ML estimates for materials that may not exist (not first-principles results)

According to ML-r²SCAN+rVV10, Sr₃Al₃Ge₂Bi₅Ir₃ (space group No. 157) has a formation energy of -0.5 eV per atom.
At the ML-r²SCAN+rVV10 with HSE06 band edges level, a nitrogen substitutional on sulfur (NS) in P₂S₇ (space group No. 14) (remark: further charges may be stable) shows a (0/-) thermodynamic transition level above the valence band edge of 1.0 eV.
According to ML-DFT (r2SCAN), Cs2SrP2O6 (space group C2/m) has a shear modulus of elasticity of 24 GPa.
According to ML-r²SCAN+rVV10, a neutral vacant indium site (VIn) in InS (space group No. 164) (In-rich chemical potentials) has a ΔEf of 3.0 eV.